ML estimates for real and hypothetical materials (not simulated directly).

* ClCuHgO in No. 55: ML-HSE06 estimated band gap 1.68 eV
* C7H17NO7S in P-1: ML-DD-r2SCANH with spin-orbit coupling estimated band gap 9.95 eV
* Ag3Ba2Li3Si3SrTe12 in No. 1: ML-HSE06 estimated band gap 1.52 eV
* KSrDyWO6 in F-43m: ML-HSE06 (remark: 4f levels left out) estimated band gap 3.95 eV